ML estimates (not calculations).

With ML-HSE06, we obtain for an O vacancy defect in hexagonal barium strontium tantalum oxide (Ba3SrTa2O9) (P6_3/m) (remark: further charges may be stable) an E(−/0) - E_VBM of 5.23 eV.

With ML-r2SCAN, we obtain for monoclinic Sr2Ca2Ga3 intermetallic (C2/m) a predicted bandgap of 0.00 eV.